Within ML-DFT-r2SCAN, Ca2LaTaO6 (space group Pc, #7) (at 300 K) is found to have a phonon thermal conductivity (κph) of 1.6 W/m-K. K2MnS3O8 (space group P1, #1) was studied in ML-r2SCAN+U shifted to the HSE06 gap, where its maximum theoretical PV efficiency for a 0.5-micrometer-thick absorber (direct absorption only) equals 0 %. Zn3Ga5PdRh (space group Cmc21) was studied in ML-DFT-r2SCAN, where its mean atomic volume equals 16 Å^3/atom. DyTmCo2Si4Ni2 (space group Cmcm, #63) was studied in ML-DFT-r2SCAN, where its ε″ (interband, 1.5 eV) equals 17. Te4AuSn (space group C2/m, #12) was studied in ML-DFT-r2SCAN, where its Poisson's ratio equals 0.32. Within ML-HSE06 with spin–orbit coupling, AlAs1−xPx (x = 0.0625)/Si0.84375Ge0.125Sn0.03125 grown on Si0.125Ge0.875(001) is found to have a predicted bandgap of the first layer of 1.9 eV. Within ML-DFT-r2SCAN, Mn2Zn2SnGeB4 (space group Pm, #6) is found to have a stiffness coefficient c11 of 248 GPa. Within ML-r2SCAN shifted to the HSE06 gap, Na10Cd5Si5Se8S12 (space group I-4) is found to have an Abbe value of 17. NbNi5Cu2 (space group I4/mmm) was studied in ML-DFT-r2SCAN, where its electron spin polarisation at εF equals -32 %. Within ML-DFT-HSE06, BaCoVO5 (space group P-1, #2) is found to have a predicted Eg (direct) of 3.2 eV. Within ML-DFT-r2SCAN, YZnSn (space group P63/mmc) is found to have a stiffness coefficient c44 of 61 GPa. K5HfAs3 (space group P2_1/c, #14) was studied in ML-DFT-r2SCAN, where its atomisation energy per atom equals 2.9 eV atom⁻¹. LaBO3 (space group Pna2_1, #33) was studied in ML-DFT-r2SCAN, where its mean atomic volume equals 13 Å^3/atom. Within ML-DFT-r2SCAN, NaCuS2 (space group C2/m, #12) is found to have an atomisation energy per atom of 3.3 eV atom⁻¹. Within ML-DFT-r2SCAN, MgGaAu2 (space group P4/mmm, #123) is found to have a minimum plasma energy ħω_p of 8.0 eV. Within ML-r2SCAN+rVV10, amorphous S56Hf44 oxide (remark: a learned potential made the glass) is found to have a mean number of nearest neighbours around a cation of 4.9.